Surrogate-model predictions for known or invented materials:

* InTeI (space group P2_1/c, #14): ML-r2SCAN+rVV10 elastic modulus c11 19 GPa